Surrogate-model predictions

surrogate HSE06 predicts that migration of interstitial Ti in GaN in P63mc (wurtzite, charge 0) has an activation energy for migration of 1.46 eV. ML-predicted HSE06 gives one Cl atom in place of a host O atom directly beside substitutional Ba on the Zn site in wurtzite ZnO a neutral-state association energy of 0.03 eV. ML-r2SCAN gives vacancy-mediated P diffusion in Y2O3 in Ia-3 (bixbyite, on O's site, paired with a vacancy of O, charge -1) a migration barrier of 3.01 eV. ML-estimated HSE06 predicts that S at a site normally held by Mo and the Al-on-Mo substitution on neighbouring sites in molybdenite (MoS2) in P63/mmc has an energy lowering upon pairing, Al_Mo(-2) + S_Mo(0) → Al_Mo–S_Mo(-2) of 0.52 eV. ML-HSE06 gives a complex of gallium at an oxygen site and zirconium in place of one silicon atom in α-quartz SiO2 in P3221 (remark: shallow levels aren't counted) a position of the 0/-1 level above the VBM of 4.63 eV. surrogate HSE06 predicts that indium at a hafnium site next to interstitial nickel in monoclinic HfO2 (remark: shallow levels aren't counted) has a -1/-2 transition level relative to the CBM (downward) of 0.29 eV. ML-predicted HSE06 predicts that one Al atom in place of a host In atom immediately neighbouring one Mo atom in place of a host In atom in bixbyite In2O3 in Ia-3 has a E_B (neutral) of 0.01 eV. surrogate HSE06 predicts that a pair made of B-site Sb and vanadium at an interstitial site in hexagonal BN (remark: shallow levels aren't counted) has a trap depth E_c − E_t (2+/+) of 4.03 eV. ML-estimated HSE06 predicts that the 1NN complex of Se on the O sublattice with an interstitial H atom in hexagonal La2O3 has a fixed-charge binding energy (q = +5) of -0.23 eV. ML-r2SCAN gives vacancy-mediated O diffusion in ZnTe in F-43m (zinc-blende, on Te's site, paired with a vacancy of Te, charge +4) a hopping barrier for long-range diffusion of 1.26 eV. ML-predicted HSE06 predicts that Nb on the Al site next to Y replacing an Al atom in 2H-AlN (remark: shallow levels aren't counted) has a ε(+1/0) above the valence band maximum of 3.79 eV. ML-HSE06 gives the Be_W-Li_W pair in bulk 2H-WSe2 a binding energy associated with Be_W(0) + Li_W(0) → Be_W–Li_W(0) of 1.59 eV.